Properties predicted by machine learning for materials that may not exist (not first-principles results).

Pt2SiP6 (#14), missing silicon atom
functional: ML-DFT-HSE06
remark: further charges may be stable
acceptor ionization energy (-1/0): 0.3 eV

Ba3ZnIn (#63), (110) surface plane
functional: ML-DFT-r2SCAN
vacuum work function: 2.4 eV

Mg2MnF6 (#162)
functional: ML-HSE06, on the structure from r²SCAN+U
optical dielectric constant: 2.0

PbZr0.25Hf0.75O3/BaTi0.25Ge0.75O3 heterojunction, coherently strained to (001)-oriented CaHf0.25Sn0.75O3
functional: an ML model of a dielectric-dependent hybrid with spin–orbit coupling
remark: this method failed a lab check
VBM of the first layer relative to the second layer: 0.9 eV

Ag10Pb3S2F4 (I4/mmm), neutral F vacancy, F-rich
functional: ML-DFT-r2SCAN
energy of formation: 3.9 eV

YBiW3O12 (R-3c)
functional: ML-DFT-r2SCAN
modulus of rigidity: 14 GPa

In(101) on MgF2(110) (rutile structure)
functional: ML-r²SCAN+rVV10
remark: this method failed a lab check
work of separation: 0.4 J/m²

Ba2Sc7NbSe3O12 (#225)
functional: ML-DFT-HSE06
optical dielectric constant: 5.1